Values estimated by a neural network for materials that may not exist (not simulated directly)

Sr2Be3N3F (#64)
functional: ML-HSE06
predicted band gap: 3.32 eV

gallium nitride (000-1)/barium monogermanide interface
functional: ML-r2SCAN with HSE06 band edges
remark: this method failed a lab check
n-type Schottky barrier height: 1.63 eV

TiN(001) on V-ended V2AlC(0001) (211 MAX structure)
functional: ML-r2SCAN+rVV10
remark: this method failed a lab check
interfacial cleavage energy: 3.07 J m-2

K2Li2ThSe4 (#12)
functional: ML-r2SCAN+rVV10
remark: without LO-TO splitting
highest Γ-point phonon frequency: 369 cm^-1

non-crystalline Ta0.66Si0.34O0.932N0.932
functional: ML-r2SCAN+rVV10
remark: a learned potential made the glass
elastic modulus: 137 GPa

Na2RuCl2F4 (C2/m)
functional: ML-r2SCAN
m_h*: 10.0 m_e

Br solute in Rh at 850 K
functional: ML-r2SCAN
free energy of solute segregation to grain boundaries: -1.35 eV

Hf6C5S (#12)
functional: ML-r2SCAN
elastic shear modulus: 179 GPa

rhombohedral aluminum carbide (0001)/cubic rubidium hydride (100)
functional: ML-r2SCAN+rVV10 with HSE06 band edges
VBO (Al4C3 − RbH): 1.65 eV

Au6In2Sn (#12)
functional: ML-r2SCAN
ΔE_f: -0.10 eV/atom

KSrInTe2S (#63)
functional: ML-r2SCAN+rVV10
predicted band gap: 1.57 eV

NaPdPu2S4 (#63), V(Pu)⁰, Pu-rich
functional: ML-r2SCAN
ΔE_f: 5.54 eV

cubic indium antimonide (110) on a rhombohedral boron(01-12) substrate
functional: ML-r2SCAN+rVV10
remark: this method failed a lab check
work of separation (WoS): 1.74 J m-2

cubic aluminum(100)/cubic lithium antimonide (100) interface
functional: ML-r2SCAN+rVV10 with HSE06 band edges
remark: this method failed a lab check
n-type Schottky barrier height: 0.76 eV

K3RbZn2Cl8 (P-3m1)
functional: ML-r2SCAN+rVV10
predicted band gap: 5.12 eV

Ta5Sn4 (#87), (112) face
functional: ML-r2SCAN
vacuum work function: 4.37 eV

NaCr3S5 (#4)
functional: ML-HSE06
predicted band gap: 2.10 eV

CeTh4S10 (#139), (105) face
functional: ML-r2SCAN
VBM depth below vacuum: 5.99 eV

Ta2NbMn (Fm-3m), (211) surface
functional: ML-r2SCAN
surface formation energy: 2.67 J m-2

Tl2MgSe2 (#72)
functional: ML-r2SCAN+rVV10
m_h*: 0.62 m_e

NaCuZnGeTe4 (#82)
functional: ML-r2SCAN
predicted band gap: 0.22 eV

Ca2AsN3 (Cmc21)
functional: ML-r2SCAN+rVV10
isotopically pure average lattice thermal conductivity at 300 K (r2SCAN, BTE): 10.6 W m-1 K-1

NbCoTe2 bilayer
functional: ML-r2SCAN+rVV10
remark: this method failed a lab check
reversible work of separation per unit interface area: 0.372 J m-2

Rb4Al3Sn2HgF23 (Cm)
functional: ML-r2SCAN
m_h*: 27.6 m_e